Machine-learning estimates, not calculations

compound, case, method, result
cubic In2O3, first-neighbour pair formed by a single Zr atom replacing In and Sr on the In sublattice, ML-estimated HSE06, stabilization energy of the pair in Sr_In(0) + Zr_In(+1) → Sr_In–Zr_In(+1) 0.27 eV
c-BAs, Hf on B's site next to Sn on B's site, ML-predicted HSE06, association energy for Hf_B(+1) + Sn_B(+1) + e⁻ → Hf_B–Sn_B(+1) -0.35 eV